monoclinic GeSe$_{2}$Te$_{2}$Zn$_{2}$(20$\bar{1}$) surface [C2]
functional: ML-r2SCAN+rVV10
surface energy σ: 0.51 J m⁻²

monoclinic strontium rhenium nickel germanide SrRe$_{3}$NiGe$_{4}$(10$\bar{1}$) surface [Pc]
functional: ML-r2SCAN
surface energy σ: 1.22 J m⁻²

tetragonal Sb$_{6}$SiTc$_{3}$Y$_{5}$(112) surface [P$\bar{4}$m2]
functional: ML-r2SCAN
surface energy σ: 1.01 J m⁻²

PrAu3(NO2)4(NO3)16 [P-1], (10-1) surface
functional: ML-r2SCAN+rVV10
surface energy σ: 0.24 J m⁻²

monoclinic AsGeMgP(010) surface [Cc]
functional: ML-r2SCAN
surface energy σ: 0.74 J m⁻²

orthorhombic lithium yttrium sulfide Li$_{5}$YS$_{4}$(010) surface [Pca2$_{1}$]
functional: ML-r2SCAN+rVV10
surface energy σ: 0.56 J m⁻²

monoclinic calcium copper fluoride CaCuF$_{5}$(110) surface [C2/c]
functional: ML-r2SCAN
surface energy σ: 0.48 J m⁻²

Nb4VN6 [P-6c2], (11-20) surface
functional: ML-r2SCAN
surface energy σ: 2.18 J m⁻²

orthorhombic intermetallic PaTi$_{2}$(131) surface [Cmcm]
functional: ML-r2SCAN+rVV10
surface energy σ: 2.07 J m⁻²

hexagonal intermetallic HfInGa(20$\bar{2}$1) surface [P$\bar{6}$2m]
functional: ML-PBEsol
surface energy σ: 1.03 J m⁻²

CrOF [Cmcm], (121) surface
functional: ML-r2SCAN
surface energy σ: 1.06 J m⁻²

monoclinic intermetallic TiV$_{2}$Al$_{4}$(110) surface [Cm]
functional: ML-r2SCAN
surface energy σ: 1.82 J m⁻²

monoclinic rubidium potassium silver arsenide Rb$_{3}$KAg$_{2}$As$_{2}$(101) surface [Pm]
functional: ML-r2SCAN
surface energy σ: 0.29 J m⁻²

monoclinic copper magnesium vanadium oxide CuMgV$_{2}$O$_{6}$(100) surface [P2$_{1}$/c]
functional: ML-r2SCAN+U+rVV10
surface energy σ: 0.93 J m⁻²

Ba2Sc3Ni2Sb8 [Amm2], (010) surface
functional: ML-r2SCAN
surface energy σ: 0.63 J m⁻²

orthorhombic intermetallic Y$_{3}$Ag$_{4}$Re$_{4}$(021) surface [Immm]
functional: ML-r2SCAN
surface energy σ: 1.60 J m⁻²

rhombohedral calcium zirconium fluoride CaZrF$_{6}$(01$\bar{1}$2) surface [R$\bar{3}$]
functional: ML-r2SCAN
surface energy σ: 0.37 J m⁻²

triclinic intermetallic TaTi$_{2}$Ga$_{2}$Au(100) surface [P1]
functional: ML-LDA
surface energy σ: 2.10 J m⁻²

rhombohedral vanadium antimonide V$_{5}$Sb$_{12}$(01$\bar{1}$4) surface [R$\bar{3}$m]
functional: ML-r2SCAN
surface energy σ: 0.72 J m⁻²

orthorhombic Cd$_{2}$S$_{4}$Si(001) surface [Pnma]
functional: ML-r2SCAN+rVV10
surface energy σ: 0.46 J m⁻²

monoclinic ordered PbBr$_{0.5}$Cl$_{1.5}$(101) surface [C2/m]
functional: ML-r2SCAN+rVV10
surface energy σ: 0.20 J m⁻²

orthorhombic intermetallic Mg$_{3}$Au$_{2}$Mn(100) surface [Cmmm]
functional: ML-r2SCAN
surface energy σ: 1.04 J m⁻²

triclinic intermetallic Cu$_{3}$W(122) surface [P$\bar{1}$]
functional: ML-r2SCAN
surface energy σ: 2.07 J m⁻²

orthorhombic manganese ruthenium germanide MnRuGe(130) surface [Cmcm]
functional: ML-r2SCAN
surface energy σ: 1.48 J m⁻²

tetragonal intermetallic YRh$_{5}$In$_{4}$(201) surface [P4/mmm]
functional: ML-r2SCAN
surface energy σ: 1.46 J m⁻²

C5H5AgN2O4 [C2/c], (101) surface
functional: ML-r2SCAN
surface energy σ: 0.16 J m⁻²

cubic intermetallic PdIn(100) surface [Pm$\bar{3}$m]
functional: ML-r2SCAN
surface energy σ: 1.23 J m⁻²

tetragonal intermetallic HgPd$_{2}$(110) surface [I4/mmm]
functional: ML-r2SCAN+rVV10
surface energy σ: 1.35 J m⁻²

orthorhombic LaSScSe$_{2}$(110) surface [Pnma]
functional: ML-r2SCAN+rVV10
surface energy σ: 0.82 J m⁻²

monoclinic Sc$_{4}$Se$_{3}$Te$_{2}$(131) surface [C2/m]
functional: ML-r2SCAN
surface energy σ: 0.40 J m⁻²

monoclinic GeLa$_{3}$S$_{2}$(11$\bar{1}$) surface [C2/c]
functional: ML-r2SCAN
surface energy σ: 0.80 J m⁻²

trigonal AsBeSSc(01$\bar{1}$8) surface [P3m1]
functional: ML-r2SCAN+rVV10
surface energy σ: 0.82 J m⁻²